ML estimates for possibly hypothetical materials (not first-principles results)

With ML-r2SCAN, we obtain for amorphous Co68B28Mo4 (remark: a learned potential made the glass; the modulus is about 15% above a fully relaxed glass's) a modulus of elasticity of 202 GPa.
Calculations on non-crystalline Ba0.5Mg0.45Si0.05O0.817N0.156 with ML-r2SCAN+rVV10 (remark: a learned potential made the glass) yield a modulus of elasticity of 58 GPa.
With ML-r2SCAN, we obtain for amorphous Co78Al17W5 (remark: a learned potential made the glass; the modulus is about 15% above a fully relaxed glass's) a modulus of elasticity of 160 GPa.
Calculations on amorphous Zr52Pb40Nb8 oxide with ML-r2SCAN+rVV10 (remark: a learned potential made the glass) yield a modulus of elasticity of 64 GPa.
With ML-r2SCAN+rVV10, we obtain for non-crystalline Sb28Te15Se57 (remark: a learned potential made the glass) a modulus of elasticity of 19.1 GPa.
Calculations on amorphous Si77Al17La6 oxide with ML-r2SCAN+rVV10 (remark: a learned potential made the glass) yield a modulus of elasticity of 70 GPa.
Calculations on non-crystalline 38.9P2O5–61.1SiO2 (mol%) with ML-r2SCAN+rVV10 (remark: a learned potential made the glass) yield a modulus of elasticity of 56 GPa.
Calculations on non-crystalline 50.3SnO2–19.8Ga2O3–29.9WO3 (mol%) with ML-r2SCAN+rVV10 (remark: a learned potential made the glass) yield a modulus of elasticity of 90 GPa.
With ML-r2SCAN+rVV10, we obtain for non-crystalline Al0.42Si0.36Hf0.22O1.486N0.203 (remark: a learned potential made the glass) a modulus of elasticity of 128 GPa.
With ML-r2SCAN+rVV10, we obtain for non-crystalline Hf0.68B0.32O1.503N0.225 (remark: a learned potential made the glass) a modulus of elasticity of 130 GPa.
Calculations on non-crystalline 62.8SiO2–20.9TiO2–9.3P2O5–7B2O3 (mol%) with ML-r2SCAN+rVV10 (remark: a learned potential made the glass) yield a modulus of elasticity of 57 GPa.
With ML-r2SCAN+rVV10, we obtain for non-crystalline 29Al2O3–35.9HfO2–26.2TiO2–9La2O3 (mol%) (remark: a learned potential made the glass) a modulus of elasticity of 130 GPa.
With ML-r2SCAN+rVV10, we obtain for non-crystalline 57.7Sc2O3–37.4HfO2–4.9P2O5 (mol%) (remark: a learned potential made the glass) a modulus of elasticity of 134 GPa.
Calculations on amorphous La39Hf31Ti30 oxide with ML-r2SCAN+rVV10 (remark: a learned potential made the glass) yield a modulus of elasticity of 105 GPa.
Calculations on non-crystalline Se17Si22Te61 with ML-r2SCAN+rVV10 (remark: a learned potential made the glass) yield a modulus of elasticity of 15.2 GPa.
Calculations on non-crystalline Si0.57Ca0.18Al0.15B0.1O0.377N0.879 with ML-r2SCAN+rVV10 (remark: a learned potential made the glass) yield a modulus of elasticity of 155 GPa.
With ML-r2SCAN+rVV10, we obtain for amorphous In47Sb15Pb11Te27 (remark: a learned potential made the glass) a modulus of elasticity of 34.3 GPa.
With ML-r2SCAN+rVV10, we obtain for non-crystalline Hf0.84Si0.16O1.66N0.226 (remark: a learned potential made the glass) a modulus of elasticity of 143 GPa.
Calculations on amorphous Sb15Ge20Te65 with ML-r2SCAN+rVV10 (remark: a learned potential made the glass) yield a modulus of elasticity of 21.9 GPa.
With ML-r2SCAN, we obtain for a-Zr69P31 (remark: a learned potential made the glass; the modulus is about 15% above a fully relaxed glass's) a modulus of elasticity of 130 GPa.
Calculations on non-crystalline 67.1SiO2–19.8Na2O–13.2ZrO2 (mol%) with ML-r2SCAN+rVV10 (remark: a learned potential made the glass) yield a modulus of elasticity of 58 GPa.
Calculations on amorphous Co61Hf31Si8 oxide with ML-r2SCAN+rVV10 (remark: a learned potential made the glass) yield a modulus of elasticity of 114 GPa.
Calculations on non-crystalline 31.6Ta2O5–36.8WO3–31.6TiO2 (mol%) with ML-r2SCAN+rVV10 (remark: a learned potential made the glass) yield a modulus of elasticity of 70 GPa.
Calculations on amorphous Si89Li11 oxide with ML-r2SCAN+rVV10 (remark: a learned potential made the glass) yield a modulus of elasticity of 68 GPa.
With ML-r2SCAN+rVV10, we obtain for non-crystalline Ga17Se61Ti22 (remark: a learned potential made the glass) a modulus of elasticity of 38.6 GPa.
With ML-r2SCAN, we obtain for a-W54Zr35Co11 (remark: a learned potential made the glass; the modulus is about 15% above a fully relaxed glass's) a modulus of elasticity of 125 GPa.
With ML-r2SCAN+rVV10, we obtain for non-crystalline La0.7Zr0.3O1.262N0.259 (remark: a learned potential made the glass) a modulus of elasticity of 87 GPa.
With ML-r2SCAN+rVV10, we obtain for non-crystalline Sb41B44Se15 (remark: a learned potential made the glass) a modulus of elasticity of 58 GPa.
With ML-r2SCAN+rVV10, we obtain for non-crystalline Sb21P11Te68 (remark: a learned potential made the glass) a modulus of elasticity of 21.0 GPa.
Calculations on non-crystalline 92ZnO–8SiO2 (mol%) with ML-r2SCAN+rVV10 (remark: a learned potential made the glass) yield a modulus of elasticity of 86 GPa.
With ML-r2SCAN+rVV10, we obtain for non-crystalline 71.7ZnO–19.6HfO2–8.7In2O3 (mol%) (remark: a learned potential made the glass) a modulus of elasticity of 104 GPa.
Calculations on non-crystalline 41.8In2O3–34ZnO–24.1HfO2 (mol%) with ML-r2SCAN+rVV10 (remark: a learned potential made the glass) yield a modulus of elasticity of 110 GPa.